Estimates for ideal, clean interfaces

## cubic ZrMo2(110)/cubic Au(110)
surrogate r2SCAN+rVV10 results
work of separation: 3.82 J m⁻²

## Sr(001) on YAlO3(001) (orthorhombic perovskite structure)
surrogate r2SCAN+rVV10 results
remark: this method failed a lab check: a work of adhesion's change between two substrates
work of separation: 0.86 J m⁻²

## trigonal BaMg2Sb2(0001)/cubic PbF2(111)
surrogate r2SCAN+rVV10 results
work of separation: 0.9 J m⁻²

## tetragonal WB(001)/cubic CuS2(100)
surrogate r2SCAN+rVV10 results
work of separation: 1.74 J m⁻²

## cubic ScPd3(100)/cubic Pd(111)
surrogate r2SCAN+rVV10 results
work of separation: 4.25 J m⁻²

## hexagonal Ti(0001)/trigonal CaZn2P2(0001)
surrogate r2SCAN+rVV10 results
remark: this method failed a lab check: work of separation
work of separation: 2.74 J m⁻²

## tetragonal W2B(101)/cubic K(100)
surrogate r2SCAN+rVV10 results
work of separation: 1.11 J m⁻²

## hexagonal Tc(10-10)/hexagonal NiSb(10-11)
surrogate r2SCAN+rVV10 results
work of separation: 3.45 J m⁻²

## cubic KI(110)/cubic Lu2Sn2O7(110)
surrogate r2SCAN+rVV10 results
work of separation: 0.47 J m⁻²

## hexagonal Hf(10-10)/rhombohedral AgInO2(01-12)
surrogate r2SCAN+rVV10 results
remark: this method failed a lab check: work of separation
work of separation: 3.4 J m⁻²

## orthorhombic AlInN2(010) [wurtzite (10-10)]/cubic SrO(100)
surrogate r2SCAN+rVV10 results
work of separation: 0.94 J m⁻²

## hexagonal Ru7B3(0001)/monoclinic Hf2Te(100)
surrogate r2SCAN+rVV10 results
work of separation: 3.5 J m⁻²

## Co(0001) deposited on rock salt-structured TaN(001)
surrogate r2SCAN+rVV10 results
remark: this method has passed no lab check, and failed one on pairs that react
work of separation: 3.92 J m⁻²

## monoclinic Sr2Ru3O10(100)/monoclinic Ni5Ge3(110)
surrogate r2SCAN+rVV10 results
work of separation: 1.88 J m⁻²

## Na(110) deposited on LaOBr(001)
surrogate r2SCAN+rVV10 results
remark: this method failed a lab check: a work of adhesion's change between two substrates
work of separation: 0.28 J m⁻²

## cubic HoHg(100)/tetragonal Zr3GeO8(101)
surrogate r2SCAN+rVV10 results
remark: this method failed a lab check: work of separation
work of separation: 2.82 J m⁻²

## cubic TaC(100)/tetragonal KInTe2(211)
surrogate r2SCAN+rVV10 results
remark: this method failed a lab check: work of separation
work of separation: 0.71 J m⁻²

## cubic AlP(100)/tetragonal BaSrTi2O6(100) [perovskite (110)]
surrogate r2SCAN+rVV10 results
work of separation: 1.42 J m⁻²

## I41md NbAs(001) on Fd-3m LiGa(110)
surrogate r2SCAN+rVV10 results
work of separation: 2.85 J m⁻²

## Cmcm YGe3(010) on Pm-3m KTaO3(110)
surrogate r2SCAN+rVV10 results
remark: this method failed a lab check: work of separation
work of separation: 1.71 J m⁻²

## cubic Ta(110)/cubic TiIr3(110)
surrogate r2SCAN+rVV10 results
work of separation: 6.44 J m⁻²

## orthorhombic TiB(101)/rhombohedral Ba3Nb2O8(01-12)
surrogate r2SCAN+rVV10 results
remark: this method failed a lab check: work of separation
work of separation: 1.69 J m⁻²

## orthorhombic Pd3B(010)/orthorhombic SrCaGe(001)
surrogate r2SCAN+rVV10 results
remark: this method failed a lab check: work of separation
work of separation: 2.19 J m⁻²

## cubic TiIr3(110)/trigonal MgBr2(0001)
surrogate r2SCAN+rVV10 results
remark: this method failed a lab check: work of separation
work of separation: 0.47 J m⁻²

## Fm-3m VN(100) on Cmcm BaZnOS(010)
surrogate r2SCAN+rVV10 results
remark: this method failed a lab check: work of separation
work of separation: 0.52 J m⁻²

## cubic Co(111)/hexagonal Mg(10-11)
surrogate r2SCAN+rVV10 results
work of separation: 2.72 J m⁻²

## tetragonal NbPd3(112)/tetragonal In(110)
surrogate r2SCAN+rVV10 results
work of separation: 2.51 J m⁻²

## tetragonal CuAl2(211)/cubic TmMg(100)
surrogate r2SCAN+rVV10 results
work of separation: 2.86 J m⁻²

## Fm-3m SrS(100) on Fm-3m Rb2Te(111)
surrogate r2SCAN+rVV10 results
work of separation: 0.21 J m⁻²

## C2/c Pd5B2(100) on P6/mmm ScB2(0001)
surrogate r2SCAN+rVV10 results
work of separation: 4.06 J m⁻²

## P-3m1 PdTe2(0001) on Fm-3m Rb2PtCl6(111)
surrogate r2SCAN+rVV10 results
remark: this method failed a lab check: work of separation
work of separation: 0.29 J m⁻²

## cubic Ti3InN(110)/cubic FeNi3(110)
surrogate r2SCAN+rVV10 results
work of separation: 4.55 J m⁻²